Surrogate-model predictions

rhombohedral CaCN<sub>2</sub> (01-12) on top of orthorhombic SrCaSn (100) by estimated r2SCAN+rVV10 => work of separation 0.71 J/m^2
orthorhombic NbB (010) on top of tetragonal Ti<sub>4</sub>O<sub>5</sub> (100) by estimated r2SCAN+rVV10 => work of separation 3.14 J/m^2
R-3m La2GeI2(0001) on R-3c Ga2O3(10-11) by estimated r2SCAN+rVV10 => work of separation 0.33 J/m^2
Fm-3m VN(100) on F-43m InAs(100) by estimated r2SCAN+rVV10 (remark: this method failed a lab check: work of separation) => work of separation 0.76 J/m^2